Estimates from a network trained on simulations for possibly hypothetical materials (not simulated directly)

1. amorphous Si50B28Al14Te8 oxide: ML-r²SCAN+rVV10 (remark: a learned potential made the glass) density 2.49 g/cm³
2. amorphous (ZnO)0.503(WO3)0.299(Ga2O3)0.126(In2O3)0.072: ML-r²SCAN+rVV10 (remark: a learned potential made the glass) density 5.99 g/cm³
3. amorphous (SiO2)0.953(Nb2O5)0.047: ML-r²SCAN+rVV10 (remark: a learned potential made the glass) density 2.39 g/cm³
4. amorphous Ni38Co14B48 (at.%): ML-DFT (r2SCAN) (remark: a learned potential made the glass) density 7.24 g/cm³
5. amorphous Ga5As36Se59 (at.%): ML-r²SCAN+rVV10 (remark: a learned potential made the glass) density 4.46 g/cm³
6. Hf60Zr30Sn10 glass: ML-r²SCAN+rVV10 (remark: a learned potential made the glass) density 10.99 g/cm³
7. amorphous Ta0.73Al0.27O0.268N1.308: ML-r²SCAN+rVV10 (remark: a learned potential made the glass) density 8.49 g/cm³
8. amorphous In37Ge19Se44 (at.%): ML-r²SCAN+rVV10 (remark: a learned potential made the glass) density 5.62 g/cm³
9. amorphous W2Se98 (at.%): ML-r²SCAN+rVV10 (remark: a learned potential made the glass) density 4.23 g/cm³
10. amorphous Hf54Si30Nb11Al5 oxide: ML-r²SCAN+rVV10 (remark: a learned potential made the glass) density 6.27 g/cm³
11. Co71Zr21Mo8 glass (at.%): ML-DFT (r2SCAN) (remark: a learned potential made the glass) density 8.42 g/cm³
12. amorphous Ge32Te12Se56 (at.%): ML-r²SCAN+rVV10 (remark: a learned potential made the glass) density 4.43 g/cm³